Neither calculated nor measured, every value below is a machine-learned model's estimate of what the named method would find. Some random noise has been added.

Using surrogate r2SCAN+rVV10, we find that the relaxed separation work (lower of the values for leaving the impurity on the film or on the substrate) for the Fe(110)/rock salt-type TiN(001) junction incorporating 13.1 O atoms per square nanometre (remark: this method has passed no lab check, and failed one on pairs that react) is about 1.91 J/m2.
Turning to the Nb interstitial and As substituting for O on neighbouring sites in Si2N2O, the surrogate HSE06 binding energy (cost of moving the two defects far apart, all species neutral) amounts to 4.4 eV.
The surrogate HSE06 functional places the defect-pair binding energy (all species neutral, positive for attraction) for an interstitial Pt atom and the Mg_Al substitutional defect side by side in α-Al2O3 at 6.38 eV.
The short answer is that the surrogate HSE06 binding energy (energy released when two neutral defects form a neutral pair) for an interstitial C atom directly beside the Li-on-Mo substitution in MoS2 (P63/mmc) is about 1.97 eV.
Turning to a vacancy decorated with one B on adjacent substitutional sites in germanium with the Li interstitial attached, the surrogate HSE06 interstitial binding energy (relative to the existing neutral cluster and a distant neutral interstitial, positive if bound) amounts to 2.1 eV.
The value we adopt for the surrogate HSE06 association energy (energy released on pairing, with all species neutral) of a single vanadium interstitial and Zr on the Ge sublattice side by side in GeO2 (P42/mnm) is about 0.8 eV.
Using surrogate HSE06, we find that the pair binding energy (energy of the isolated neutral defects minus that of the neutral pair) for the 1NN complex of the As-on-O substitution with substitutional N on the O site in quartz-type GeO2 is 1.9 eV.
For a single S atom replacing Si at the interface that SiGe(001) forms with VGe2 (remark: an idealized interface), the segregation energy per atom (most stable interface position minus a position inside the semiconductor) expected from surrogate r2SCAN is about -2.2 eV.
Surrogate r2SCAN predicts the segregation energy (final minus initial energy as the dopant leaves the semiconductor interior for the best interface site) for one Ag atom in an interstitial position located at the Ge(001)/PdIn (CsCl type) boundary (remark: an idealized interface) to be -1.7 eV.
The predicted capture energy (drop in energy on adding one neutral interstitial to the neutral cluster) for the vacancy-centred Se3V cluster in Ge (Fd-3m) with the Fe interstitial attached, using surrogate HSE06, is 2.2 eV.
